| Compound | Symmetry | Functional | Mean energy of the longitudinal polar phonons [meV] |
|---|---|---|---|
| AgMgScSe3 | No. 160 | ML-r²SCAN+rVV10 and r²SCAN | 30.5 |